Task: estimate the ML-r²SCAN+rVV10 result for Cs2Cu3Au3S4 in #164.
Answer: isochoric specific heat at 298 K 0.236 J/(g K)

Q: What does ML-r2SCAN meta-GGA give for YRhGe2 in #63?
A: The isochoric specific heat at 298 K is 0.279 J/(g K).

Task: estimate the ML-r2SCAN meta-GGA result for PdIn3 in #221.
Answer: isochoric specific heat at 298 K 0.219 J/(g K)

Task: estimate the ML-r2SCAN meta-GGA result for CaCu6F12 in Pmn21.
Answer: isochoric specific heat at 298 K 0.646 J/(g K)

Task: estimate the ML-r²SCAN+rVV10 result for Ba2TiSe2S2 in #4.
Answer: isochoric specific heat at 298 K 0.301 J/(g K)

Q: What does ML-r2SCAN meta-GGA give for Sr2MgSi2O7 in #113?
A: The isochoric specific heat at 298 K is 0.569 J/(g K).

Q: What does ML-r²SCAN+rVV10 give for Rb2Co3Cu10F10 in #8?
A: The isochoric specific heat at 298 K is 0.481 J/(g K).

Q: What does ML-r2SCAN meta-GGA give for EuCo2Ge2 in #139?
A: The isochoric specific heat at 298 K is 0.280 J/(g K).

Q: What does ML-r²SCAN+U give for CaFeAlO4 in #74?
A: The isochoric specific heat at 298 K is 0.689 J/(g K).

Q: What does ML-r2SCAN meta-GGA give for RbNaAl2O(AsO4)2 in #62?
A: The isochoric specific heat at 298 K is 0.584 J/(g K).

Task: estimate the ML-r2SCAN meta-GGA result for AgCoSe2 in #194.
Answer: isochoric specific heat at 298 K 0.281 J/(g K)

Q: What does ML-r²SCAN+rVV10 give for Cu3SiSbTe3Se6 in #187?
A: The isochoric specific heat at 298 K is 0.279 J/(g K).

Q: What does ML-r2SCAN meta-GGA give for LiInP2O7 in #4?
A: The isochoric specific heat at 298 K is 0.601 J/(g K).

Q: What does ML-r2SCAN meta-GGA give for LaPS4 in #142?
A: The isochoric specific heat at 298 K is 0.433 J/(g K).

Task: estimate the ML-r2SCAN meta-GGA result for SrAgScS3 in #11.
Answer: isochoric specific heat at 298 K 0.415 J/(g K)

Task: estimate the ML-r2SCAN meta-GGA result for Zn2GaAsO6 in #146.
Answer: isochoric specific heat at 298 K 0.498 J/(g K)

Task: estimate the ML-r2SCAN meta-GGA result for YSbS3 in #14.
Answer: isochoric specific heat at 298 K 0.375 J/(g K)

Q: What does ML-r²SCAN+rVV10 give for NaTmZrSe4 in #13?
A: The isochoric specific heat at 298 K is 0.279 J/(g K).

Task: estimate the ML-r2SCAN meta-GGA result for AgInSiS4 in #82.
Answer: isochoric specific heat at 298 K 0.406 J/(g K)

Task: estimate the ML-r²SCAN+U result for Sc3FeWO9 in F-43m.
Answer: isochoric specific heat at 298 K 0.513 J/(g K)

Q: What does ML-r2SCAN meta-GGA give for Sc2WO6 in #19?
A: The isochoric specific heat at 298 K is 0.450 J/(g K).

Q: What does ML-r²SCAN+rVV10 give for TaGa9Cu3S16 in #113?
A: The isochoric specific heat at 298 K is 0.427 J/(g K).

Task: estimate the ML-r²SCAN+U result for CsRb2MnO4 in #121.
Answer: isochoric specific heat at 298 K 0.401 J/(g K)

Task: estimate the ML-r2SCAN meta-GGA result for ZnGa2GeP4 in #2.
Answer: isochoric specific heat at 298 K 0.431 J/(g K)

Task: estimate the ML-r2SCAN meta-GGA result for Ra2PbO4 in #139.
Answer: isochoric specific heat at 298 K 0.218 J/(g K)

Task: estimate the ML-r2SCAN meta-GGA result for In2MgSN in #123.
Answer: isochoric specific heat at 298 K 0.374 J/(g K)

Task: estimate the ML-r2SCAN meta-GGA result for CaSc2Pt3O12 in #166.
Answer: isochoric specific heat at 298 K 0.380 J/(g K)

Task: estimate the ML-r²SCAN+rVV10 result for AlOF in #116.
Answer: isochoric specific heat at 298 K 0.810 J/(g K)

Task: estimate the ML-r2SCAN meta-GGA result for LiAg2NbS4 in #121.
Answer: isochoric specific heat at 298 K 0.407 J/(g K)

Q: What does ML-r2SCAN meta-GGA give for Cs2NaHoF6 in P21?
A: The isochoric specific heat at 298 K is 0.407 J/(g K).

Q: What does ML-r2SCAN meta-GGA give for MgTcO4 in #30?
A: The isochoric specific heat at 298 K is 0.586 J/(g K).

Task: estimate the ML-r2SCAN meta-GGA result for Ti3Zn3Se in #227.
Answer: isochoric specific heat at 298 K 0.392 J/(g K)